Approximate values from a learned model for materials that may not exist (not simulated directly).

Calculations on SrIr2VSn [P4/nmm] with ML-DFT (r2SCAN) yield a Fermi-surface rms average of v_F of 2.6 ×10⁵ m/s.
With ML-r²SCAN+rVV10 and r²SCAN, we obtain for Bi4Te4Au2S2O21 [#32] a mean LO phonon frequency ω_LO of 41 meV.
With ML-DFT (PBEsol), we obtain for Zn2Zr3Tl5 [#71] a Young's modulus of 95 GPa.
Calculations on TiAuSn [#38] with ML-DFT (r2SCAN) yield a reflectance at 633 nm of 53 %.
With ML-r²SCAN+rVV10, we obtain for Sr3Ca3Al4P8 [#58] a κ_min of 0.9 W/m·K.
Calculations on Sr4PtAsO [I4mm] with ML-DFT (r2SCAN) yield a volume per atom of 27 Å^3/atom.
With ML-DFT (r2SCAN), we obtain for ScNi4Sn3 [#139] a C_abs/V of a small sphere in water (700–1350 nm) of 6.1 μm²/μm³.
With ML-DFT (r2SCAN), we obtain for a neutral Al monovacancy (V_Al) in Sc2AlLi [#15] a change in net magnetic moment per vacancy of 0.02 Bohr magnetons.
With ML-DFT (r2SCAN), we obtain for SnPuO4 [#14] a r2SCAN band gap before spin-orbit correction of 1.1 eV.
Calculations on Y3Nb10Ni3Pd3Rh5 [P-6m2] with ML-DFT (r2SCAN) yield an elastic constant C44 of 47 GPa.
With ML-r²SCAN shifted to the HSE06 gap, we obtain for Ca2VP3 [Cmce] a direct absorption coefficient at 589 nm of 34 per μm.
With ML-HSE06 + SOC, we obtain for the AlSb–AlAsSb (87.5% Sb) heterointerface, (001) orientation, at the in-plane lattice constant of InP a predicted bandgap of AlSb of 1.1 eV.